ML GaTe in contact with Pb (111) by ML-r2SCAN+rVV10 => unrelaxed separation energy per unit area 0.3 J m⁻²
monolayer PtSe2 on Rh(111) by ML-r2SCAN+rVV10 => unrelaxed separation energy per unit area 1.8 J m⁻²
ML BiOBr in contact with Pt (100) by ML-r2SCAN+rVV10 => unrelaxed separation energy per unit area 0.7 J m⁻²
monolayer PdS2 on Au(100) by ML-r2SCAN+rVV10 => unrelaxed separation energy per unit area 0.8 J m⁻²
monolayer Bi2Te3 on Bi(01-12) by ML-r2SCAN+rVV10 => unrelaxed separation energy per unit area 0.3 J m⁻²
monolayer MoTe2 on Ta(100) by ML-r2SCAN+rVV10 => unrelaxed separation energy per unit area 1.9 J m⁻²
ML ZrS2 in contact with HfN (100) by ML-r2SCAN+rVV10 => unrelaxed separation energy per unit area 2.2 J m⁻²
ML α-In2Se3 (tetrahedral In down) in contact with Ru (0001) by ML-r2SCAN+rVV10 => unrelaxed separation energy per unit area 2.2 J m⁻²
ML Bi2Te3 in contact with Sn (101) by ML-r2SCAN+rVV10 => unrelaxed separation energy per unit area 0.4 J m⁻²
ML Sb2Te3 in contact with Td-MoTe2 by ML-r2SCAN+rVV10 => unrelaxed separation energy per unit area 0.3 J m⁻²
ML Sb2Te3 in contact with HfTe2 by ML-r2SCAN+rVV10 => unrelaxed separation energy per unit area 0.2 J m⁻²
ML WSi2N4 in contact with Ag (111) by ML-r2SCAN+rVV10 => unrelaxed separation energy per unit area 0.4 J m⁻²
ML Sb2Te3 in contact with Td-WTe2 by ML-r2SCAN+rVV10 => unrelaxed separation energy per unit area 0.3 J m⁻²
ML MoSe2 in contact with VS2 by ML-r2SCAN+rVV10 => unrelaxed separation energy per unit area 0.4 J m⁻²
ML GeS in contact with Cu (100) by ML-r2SCAN+rVV10 => unrelaxed separation energy per unit area 1.3 J m⁻²
monolayer PdS2 on RuAl(110) by ML-r2SCAN+rVV10 => unrelaxed separation energy per unit area 2.8 J m⁻²
monolayer MoSSe (Se side down) on HfTe2 by ML-r2SCAN+rVV10 => unrelaxed separation energy per unit area 0.3 J m⁻²
monolayer arsenene on AuAl2(111) by ML-r2SCAN+rVV10 => unrelaxed separation energy per unit area 0.8 J m⁻²
monolayer h-BN on As(01-12) by ML-r2SCAN+rVV10 => unrelaxed separation energy per unit area 0.3 J m⁻²
ML arsenene in contact with Cu3Au (111) by ML-r2SCAN+rVV10 => unrelaxed separation energy per unit area 1.1 J m⁻²
ML MoSe2 in contact with NiTe2 by ML-r2SCAN+rVV10 => unrelaxed separation energy per unit area 0.3 J m⁻²
ML PtTe2 in contact with Pd (111) by ML-r2SCAN+rVV10 => unrelaxed separation energy per unit area 1.9 J m⁻²
ML MoSSe (Se side down) in contact with ZrC (100) by ML-r2SCAN+rVV10 => unrelaxed separation energy per unit area 0.5 J m⁻²
ML Sb2Te3 in contact with Ru (10-10) by ML-r2SCAN+rVV10 => unrelaxed separation energy per unit area 3.5 J m⁻²
ML PbI2 in contact with Mg (0001) by ML-r2SCAN+rVV10 => unrelaxed separation energy per unit area 0.2 J m⁻²
ML WSSe (Se side down) in contact with Rh (100) by ML-r2SCAN+rVV10 => unrelaxed separation energy per unit area 1.4 J m⁻²
monolayer InSe on Ca2N by ML-r2SCAN+rVV10 => unrelaxed separation energy per unit area 2.4 J m⁻²
ML PtS2 in contact with NiTe2 by ML-r2SCAN+rVV10 => unrelaxed separation energy per unit area 0.3 J m⁻²
monolayer ZrS2 on Bi(01-12) by ML-r2SCAN+rVV10 => unrelaxed separation energy per unit area 0.4 J m⁻²
ML PtSe2 in contact with Al (100) by ML-r2SCAN+rVV10 => unrelaxed separation energy per unit area 0.6 J m⁻²
ML phosphorene in contact with Cu (100) by ML-r2SCAN+rVV10 => unrelaxed separation energy per unit area 1.6 J m⁻²
ML SnSe in contact with Cu (100) by ML-r2SCAN+rVV10 => unrelaxed separation energy per unit area 1.2 J m⁻²